Please note that all values here are machine-learned estimates of the indicated method's results, not actual calculations or measurements. Some random noise has been added.

We consider a pair of adjacent defects in single-layer MoS2 comprising the Be_Mo substitutional defect and Cl at a site normally held by S, for which the ML-estimated HSE06 neutral-pair binding energy is 2.5 eV.
For a substitutional barium impurity at the silicon site complexed with a substitutional nitrogen impurity at the carbon site in zincblende SiC, ML-estimated HSE06 gives the E_bind (neutral defects, energy released on pairing) as 2.9 eV.
If ML-estimated HSE06 is used for the sodium-chromium pair (Naᵢ–Crᵢ) in zinc telluride, the resulting pairing energy (neutral defects, energy cost of separating the pair) is about 1.02 eV.
The binding energy (positive if they attract) (between neutral defects) obtained with ML-estimated HSE06 for a nearest-neighbor Bi(O)–Cl(i) pair in bixbyite In2O3 (Ia-3) is 2.92 eV.
Result for the complex formed by a Te vacancy and a substitutional Y impurity at the Zn site in zinc telluride (F4̄3m), ML-estimated HSE06 level, binding energy (> 0 is attractive) for neutral defects: about 0.60 eV.
The ML-estimated HSE06 value of the binding energy Eb for neutral pair from neutral constituents (positive means attraction) for an interstitial Al atom adjacent to an interstitial H atom in cuprite Cu₂O is about 2.00 eV.
Within ML-estimated HSE06, the association energy (positive = bound) for neutral pair from neutral constituents for a complex of tungsten in an interstitial position and nickel substituting for zirconium in baddeleyite (ZrO2) comes to 7.3 eV.
In the ML-estimated HSE06 description of the Ag-Sc pair (Ag_i–Sc_Ga) in monoclinic IGZO (P2/m, No. 10, an ordered alloy), the binding energy (positive if they attract) (between neutral defects) is 0.5 eV.
